Output of a DFT surrogate (not first-principles results).

## PdCoO2(01−12) with a Bi(0001) overlayer
ML-r2SCAN+rVV10 results
remark: this method failed a lab check
W_sep: 0.84 J m-2

## NbSi2(11−21) with an Ag(001) overlayer
ML-r2SCAN+rVV10 results
remark: this method failed a lab check
W_sep: 2.14 J m-2

## Ta-terminated Ta2N(0001) with a Pb(001) overlayer
ML-r2SCAN+rVV10 results
remark: this method failed a lab check
W_sep: 2.61 J m-2

## Li2O(111) with a Pd(001) overlayer
ML-r2SCAN+rVV10 results
remark: this method failed a lab check
W_sep: 0.96 J m-2

## HfC(001) with an AgMg(110) overlayer
ML-r2SCAN+rVV10 results
remark: this method failed a lab check
W_sep: 1.70 J m-2

## Ta2Si(112) with a Tl(0001) overlayer
ML-r2SCAN+rVV10 results
remark: this method failed a lab check
W_sep: 1.79 J m-2

## α-silicon nitride-structured Si3N4(10−10) with a Cd(0001) overlayer
ML-r2SCAN+rVV10 results
remark: this method failed a lab check
W_sep: 1.30 J m-2

## Pb(001) on Mo2N(101) (anti-anatase structure)
ML-r2SCAN+rVV10 results
remark: this method failed a lab check
W_sep: 1.67 J m-2

## TiN(001) with a La(111) overlayer
ML-r2SCAN+rVV10 results
remark: this method failed a lab check
W_sep: 1.93 J m-2

## Ir(111) on Ta-ended Ta2B(001) (CuAl2 structure)
ML-r2SCAN+rVV10 results
remark: this method failed a lab check
W_sep: 6.30 J m-2

## CaMoO4(001) with a NiAl(110) overlayer
ML-r2SCAN+rVV10 results
remark: this method failed a lab check
W_sep: 0.63 J m-2

## B-terminated Ta2B(001) with a Ca(001) overlayer
ML-r2SCAN+rVV10 results
remark: this method failed a lab check
W_sep: 2.14 J m-2

## TaSi2(0001) with a Ni(001) overlayer
ML-r2SCAN+rVV10 results
remark: this method failed a lab check
W_sep: 5.14 J m-2

## CoSi(110) with an Au(111) overlayer
ML-r2SCAN+rVV10 results
remark: this method failed a lab check
W_sep: 2.36 J m-2

## NbB(111) with an Ir(111) overlayer
ML-r2SCAN+rVV10 results
remark: this method failed a lab check
W_sep: 5.18 J m-2

## PbF2(111) with a Nb(110) overlayer
ML-r2SCAN+rVV10 results
remark: this method failed a lab check
W_sep: 1.42 J m-2

## VB(101) with an Os(0001) overlayer
ML-r2SCAN+rVV10 results
remark: this method failed a lab check
W_sep: 5.16 J m-2

## NiSi(210) with a Pb(111) overlayer
ML-r2SCAN+rVV10 results
remark: this method failed a lab check
W_sep: 1.52 J m-2

## PtSi(011) with a W(110) overlayer
ML-r2SCAN+rVV10 results
remark: this method failed a lab check
W_sep: 3.79 J m-2

## ThO2(111) with a Cu(001) overlayer
ML-r2SCAN+rVV10 results
remark: this method failed a lab check
W_sep: 1.02 J m-2

## Ta-terminated Ta2N(0001) with a Pt(001) overlayer
ML-r2SCAN+rVV10 results
remark: this method failed a lab check
W_sep: 6.44 J m-2

## Ce(001) on GeO2(110) (rutile structure)
ML-r2SCAN+rVV10 results
remark: this method failed a lab check
W_sep: 3.12 J m-2

## Ni2Si(210) with a Cr(110) overlayer
ML-r2SCAN+rVV10 results
remark: this method failed a lab check
W_sep: 4.24 J m-2

## MgTiO3(10−14) with a Bi(0001) overlayer
ML-r2SCAN+rVV10 results
remark: this method failed a lab check
W_sep: 0.34 J m-2